Estimated by a model fitted to DFT

A nearest-neighbor pair of a H interstitial and a Sr atom occupying a Ti site in rutile TiO2 was studied in ML-predicted HSE06 (remark: shallow levels aren't counted), where its -1/-2 level relative to the VBM equals 3.28 eV.
Lu on Ge's site next to interstitial F in α-quartz GeO2 (space group P3121) was studied in ML-estimated HSE06, where its binding energy for all-neutral constituents equals 1.44 eV.
Co_Si bound to a nearest-neighbour Si vacancy in the +3 charge state in 4H-SiC was studied in estimated r2SCAN, where its hopping barrier for long-range diffusion equals 5.49 eV.
The complex formed by an interstitial Na atom and an interstitial vanadium atom in monoclinic HfO$_2$ was studied in ML-estimated hybrid DFT (HSE06) (remark: shallow levels aren't counted), where its (0/-1) charge transition level above the VBM equals 5.32 eV.
The nearest-neighbour pair of Li on the Hf sublattice and the Ge_Zr substitutional defect in HfZrO4 (space group Pc) (an ordered alloy) was studied in surrogate HSE06 (remark: shallow levels aren't counted), where its ε(-3/-5) − E_V equals 4.64 eV.
The -2 state of Ni_Si with a neighbouring V_Si in Si (diamond-cubic) was studied in estimated r2SCAN, where its rate-limiting migration barrier equals 1.48 eV.
Within ML-HSE06, Au migration by the interstitial mechanism in BN (space group F-43m) (zinc-blende, charge -1) is found to have a kinetic barrier to long-range diffusion of 2.16 eV.
Interstitially diffusing B with charge +1 in crystalline InGaZnO4, with Ga and Zn ordered in rows was studied in estimated r2SCAN, where its rate-limiting migration barrier equals 1.33 eV.
A F atom occupying a N site paired with Y in place of one Ga atom in wurtzite GaN was studied in ML-predicted HSE06, where its pair binding energy (F_N(0) + Y_Ga(0) → F_N–Y_Ga(0)) equals 0.8 eV.
The I-on-O substitution as a nearest neighbour of N occupying one O site in MgO (space group Fm-3m) was studied in ML-predicted HSE06, where its binding energy with the Fermi level at mid-gap equals 0.6 eV.
The 1NN complex of an interstitial K atom with N at a site normally held by O in bixbyite In2O3 was studied in surrogate HSE06, where its binding energy for N_O(0) + K_i(+1) → N_O–K_i(+1) equals 0.03 eV.
Within ML-estimated HSE06, Cd on In's site next to Sb on In's site in zinc-blende InP (space group F-43m) is found to have a binding energy (positive if they attract) (Fermi level at mid-gap) of 0.61 eV.
Within ML-estimated HSE06, the O monovacancy paired with an extra F atom between lattice sites at nearest-neighbour distance in β-Ga2O3 (space group C2/m) is found to have a binding energy (Fermi level at the host's own trapped hole's level) of 0.66 eV.
N on O's site next to Zr on Al's site in θ-Al2O3 was studied in ML-estimated HSE06 (remark: shallow levels aren't counted), where its (0/-1) level measured from the valence band maximum equals 6.09 eV.
Within surrogate HSE06, Cd on the Si sublattice paired with Ag at a site normally held by Si at nearest-neighbour distance in α-quartz SiO2 is found to have a pair binding energy (Ag_Si(-1) + Cd_Si(-1) → Ag_Si–Cd_Si(-2)) of 0.66 eV.
One Na atom in an interstitial position as a nearest neighbour of the Au_Ge substitutional defect in zinc-blende SiGe (space group F-43m) (an ordered alloy) was studied in surrogate HSE06, where its binding energy with pair and constituents neutral equals 1.35 eV.